# Machine-learning estimates for real and hypothetical materials (not simulated directly)

[ML-r2SCAN] CaGdTiTaO7 in Imma, No. 74: bulk elastic modulus = 185 GPa
[ML-r2SCAN+rVV10] Ca2Ni3 in P-3m1, No. 164: bulk elastic modulus = 48.1 GPa
[ML-r2SCAN+rVV10] CdGa2GeAs4 in I-42m, No. 121: bulk elastic modulus = 69 GPa
[ML-r2SCAN+rVV10] RbAg4Br7 in Immm, No. 71: bulk elastic modulus = 29.1 GPa
[ML-r2SCAN] ZnIn3S4 in R-3m: bulk elastic modulus = 34.5 GPa
[ML-r2SCAN+U] Fe3OsCa2(PO4)6 in R3, No. 146: bulk elastic modulus = 105 GPa
[ML-r2SCAN+rVV10] RbTbCdTe3 in Cmcm, No. 63: bulk elastic modulus = 22.3 GPa
[ML-r2SCAN+U] Li5Fe3Bi2O10 in R-3m: bulk elastic modulus = 95 GPa
[ML-r2SCAN] Ca7PbTi16O40 in Fmm2: bulk elastic modulus = 126 GPa
[ML-r2SCAN] Ti4AlB5 in Amm2, No. 38: bulk elastic modulus = 203 GPa
[ML-r2SCAN] FrKSnO3 in C2/c: bulk elastic modulus = 45.5 GPa
[ML-r2SCAN+rVV10] AlGe in Pbca, No. 61: bulk elastic modulus = 74 GPa